Machine-learning estimates, not calculations

Calculations on a nearest-neighbor pair of Zr on the Si site and substitutional Sb on the Si sublattice in sinoite (Si2N2O) with surrogate HSE06 (remark: shallow levels aren't counted) yield a transition level above valence band (-2/-3) of 6.12 eV.
Calculations on substitutional oxygen on the nitrogen sublattice beside sodium replacing a gallium atom in wurtzite GaN with surrogate HSE06 (remark: shallow levels aren't counted) yield a thermodynamic charge transition level (0/-1) from the valence band of 0.69 eV.
Calculations on one O atom in an interstitial position immediately neighbouring Te at a site normally held by Si in 3C-SiC [F-43m] with ML-predicted HSE06 (remark: shallow levels aren't counted) yield a thermodynamic charge transition level (+2/+1) from the valence band of 2.12 eV.
Calculations on Cu at an interstitial site adjacent to a single Al atom replacing Zr in monoclinic ZrO2 with ML-predicted HSE06 (remark: shallow levels aren't counted) yield a thermodynamic charge transition level (0/-2) from the valence band of 4.89 eV.
With surrogate HSE06, we obtain for a pair made of interstitial nitrogen and interstitial vanadium in diamond cubic Si (remark: shallow levels aren't counted) a (1+/0) CTL above the VBM of 0.7 eV.
Calculations on N on Ge's site next to interstitial O in zinc-blende SiGe (an ordered alloy) with ML-predicted HSE06 (remark: shallow levels aren't counted) yield a thermodynamic +1/0 level above the valence band of 0.33 eV.
Calculations on a nearest-neighbor pair of In substituting for Al and Ga at an Al site in theta-Al2O3 [C2/m] with estimated HSE06 (remark: shallow levels aren't counted) yield an energy of the +1/0 transition above the valence band top of 0.04 eV.
Calculations on Ba on Si's site next to a vacancy of Si in alpha-quartz SiO2 [P3221] with ML-estimated HSE06 (remark: shallow levels aren't counted) yield a -2/-3 thermodynamic level (from VBM) of 5.35 eV.